Surrogate-model predictions

tetragonal LaOF(100) covered by η′-Cu6Sn5(100) by surrogate r2SCAN+rVV10 (remark: this method failed a lab check: work of separation) -> separation work 0.83 J m-2
wurtzite-derived Zn2PN3(100) covered by cubic Na2Se(111) by surrogate r2SCAN+rVV10 -> separation work 0.69 J m-2
α-MoGe2(101) covered by cubic ZrB12(100) by surrogate r2SCAN+rVV10 -> separation work 2.6 J m-2
Im-3m W(111) on I4/mmm NbGa3(001) by surrogate r2SCAN+rVV10 -> separation work 4.09 J m-2
Pnnm CrB4(001) on P63/mmc Ta3AlC2(0001) by surrogate r2SCAN+rVV10 -> separation work 5.47 J m-2
fergusonite GdNbO4(010) covered by orthorhombic SrBi2Ta2O9(110) by surrogate r2SCAN+rVV10 -> separation work 0.9 J m-2
tetragonal NbP(103) covered by MAX-phase Ti2GaN(0001) by surrogate r2SCAN+rVV10 -> separation work 4.38 J m-2
monoclinic Cu2SnS3(010) covered by cubic BaS(100) by surrogate r2SCAN+rVV10 -> separation work 0.62 J m-2
Im-3m K(110) on P42/mnm IrO2(100) by surrogate r2SCAN+rVV10 -> separation work 2.28 J m-2
Fm-3m LuS(100) on Fd-3m ZnGa2O4(100) by surrogate r2SCAN+rVV10 (remark: this method failed a lab check: work of separation) -> separation work 2.78 J m-2
orthorhombic perovskite-type YAlO3(100) with a Tl(0001) overlayer by surrogate r2SCAN+rVV10 (remark: this method failed a lab check: a work of adhesion's change between two substrates) -> ideal work of separation (W_sep) 0.62 J m-2
Zr(0001) on CeO2(111) (fluorite structure) by surrogate r2SCAN+rVV10 (remark: this method failed a lab check: a work of adhesion's change between two substrates) -> ideal work of separation (W_sep) 3.42 J m-2